| formula | space group | case | theory | remark | result |
|---|---|---|---|---|---|
| melt-quenched amorphous FeTiWB (atomic ratio Fe:Ti:W:B = 24:22:20:34) | - | - | ML-r²SCAN | a learned potential made the glass | volumetric mass density 9.22 g/cm3 |
| Cu (111)/HfSiO4 (100) interface | - | - | ML-r2SCAN+rVV10 with HSE06 band edges | - | n-type SBH 2.67 eV |
| rhombohedral Ba2MgB2S6 | R-3m, No. 166 | - | ML-r2SCAN+rVV10 | - | compression modulus 47.7 GPa |
| hexagonal LiNbO2 (0001) deposited on rhombohedral KErS2 (0001) | - | - | ML-r2SCAN+rVV10 with HSE06 band edges | 4f levels left out | valence band offset of the film with respect to the substrate 2.06 eV |
| tetragonal Mn9Al3Si24H4 | P4/mbm, No. 127 | - | ML-r²SCAN | - | compression modulus 160 GPa |
| MgCdSe2 | P-4m2 | Al on Mg's site | ML-HSE | further charges may be stable | donor level (0/+1) above Ev 2.49 eV |
| Cu2TaO3(AsO4) | P2/c | - | ML-r2SCAN and HSE06 | - | ε_inf 3.84 |
| amorphous La73Hf27 oxynitride with 40% N | - | - | ML-r2SCAN+rVV10 | a learned potential made the glass | volumetric mass density 6.99 g/cm3 |